# ML estimates for materials that may not exist (not first-principles results)

- Al6GeBi2O14 (P21), at 300 K: ML-DFT-r2SCAN heat-capacity-weighted anharmonic phonon linewidth as a percentage of frequency 1.43
- monoclinic LiSrGaN2 (P21/c), at T = 300 K: ML-DFT-r2SCAN heat-capacity-weighted anharmonic phonon linewidth as a percentage of frequency 2.00
- monoclinic CsPrCd6Se3S5 (P2/m), at T = 300 K: ML-r²SCAN+rVV10 heat-capacity-weighted anharmonic phonon linewidth as a percentage of frequency 4.14
- monoclinic AsAcO4 (C2/m), at T = 300 K: ML-r²SCAN+U heat-capacity-weighted anharmonic phonon linewidth as a percentage of frequency 2.29
- monoclinic GaTi2SbO8 (P2/c), at T = 300 K: ML-DFT-r2SCAN heat-capacity-weighted anharmonic phonon linewidth as a percentage of frequency 2.01
- orthorhombic TlAgZn14S16 (Imm2), at T = 300 K: ML-DFT-r2SCAN heat-capacity-weighted anharmonic phonon linewidth as a percentage of frequency 1.73
- triclinic BaGa2SiS6 (P1), at T = 300 K: ML-DFT-r2SCAN heat-capacity-weighted anharmonic phonon linewidth as a percentage of frequency 2.29
- Bi4MgGe3O13 (P63), at 300 K: ML-DFT-r2SCAN heat-capacity-weighted anharmonic phonon linewidth as a percentage of frequency 5.39
- spinel Ho2MgSe4, at T = 300 K: ML-DFT-r2SCAN heat-capacity-weighted anharmonic phonon linewidth as a percentage of frequency 1.39
- cubic Ba2CdWO6 (Fm-3m), at T = 300 K: ML-DFT-r2SCAN heat-capacity-weighted anharmonic phonon linewidth as a percentage of frequency 3.95
- Ca5SbAsO2 (C2/c), at 300 K: ML-r²SCAN+rVV10 heat-capacity-weighted anharmonic phonon linewidth as a percentage of frequency 3.27
- tetragonal MnGaTaO6 (P42nm), at T = 300 K: ML-r²SCAN+U heat-capacity-weighted anharmonic phonon linewidth as a percentage of frequency 1.71
- trigonal SrGaMoF6 (P312), at T = 300 K: ML-r²SCAN+U heat-capacity-weighted anharmonic phonon linewidth as a percentage of frequency 6.54
- orthorhombic Li3AuS2 (Ibam), at T = 300 K: ML-r²SCAN+rVV10 heat-capacity-weighted anharmonic phonon linewidth as a percentage of frequency 3.29
- triclinic lanthanum tantalum oxynitride (P1), at T = 300 K: ML-DFT-r2SCAN heat-capacity-weighted anharmonic phonon linewidth as a percentage of frequency 2.45
- CsBiMgSe3 (P21/m), at 300 K: ML-r²SCAN+rVV10 heat-capacity-weighted anharmonic phonon linewidth as a percentage of frequency 3.87
- orthorhombic SrCuCrS3 (Cmcm), at T = 300 K: ML-DFT-r2SCAN heat-capacity-weighted anharmonic phonon linewidth as a percentage of frequency 2.39
- orthorhombic manganese monouranate (Cmmm), at T = 300 K: ML-DFT-r2SCAN heat-capacity-weighted anharmonic phonon linewidth as a percentage of frequency 2.20
- tetragonal Al2TeO4 (I4/m), at T = 300 K: ML-r²SCAN+rVV10 heat-capacity-weighted anharmonic phonon linewidth as a percentage of frequency 1.13
- tetragonal Mn4Be6FeO12 (P4/mmm), at T = 300 K: ML-r²SCAN+U heat-capacity-weighted anharmonic phonon linewidth as a percentage of frequency 1.17
- trigonal Rb2PdC2 (P-3m1), at T = 300 K: ML-DFT-r2SCAN heat-capacity-weighted anharmonic phonon linewidth as a percentage of frequency 3.52
- monoclinic ZnSbO2Br (P21/m), at T = 300 K: ML-DFT-r2SCAN heat-capacity-weighted anharmonic phonon linewidth as a percentage of frequency 3.81
- Ba2Gd(BO3)2Br (P21/m), at 300 K: ML-DFT-r2SCAN heat-capacity-weighted anharmonic phonon linewidth as a percentage of frequency 3.87
- orthorhombic manganese orthotitanate (Pnma), at T = 300 K: ML-r²SCAN+U heat-capacity-weighted anharmonic phonon linewidth as a percentage of frequency 3.64